Estimates from a network trained on simulations (not first-principles results)

Calculations on monoclinic Li2Al2CrSbO8 (Cm) with ML-HSE06, on the structure from r2SCAN+U yield an optical dielectric constant of 3.38.
With ML-DFT-HSE06, we obtain for rhombohedral Li2AgPaS4 (R32) an optical dielectric constant of 6.63.
Calculations on RbAgO2 (Cmcm) with ML-DFT-HSE06 yield an optical dielectric constant of 3.44.
With ML-DFT-r2SCAN, we obtain for orthorhombic CaHBr (Cmce) a high-frequency dielectric constant ε_∞ (r2SCAN) of 3.71.
With ML-DFT-r2SCAN, we obtain for hexagonal GaF3 (P-62c) a high-frequency dielectric constant ε_∞ (r2SCAN) of 2.14.
Calculations on rhombohedral Ca3SeO6 (R-3) with ML-DFT-HSE06 yield an optical dielectric constant of 3.18.
With ML-r2SCANh, we obtain for tetragonal NaTcO4 (I4_1/a) an optical dielectric constant of 3.01.
Calculations on rhombohedral ordered Cd0.2Zn0.8S (R3m) with ML-DFT-HSE06 yield an optical dielectric constant of 5.18.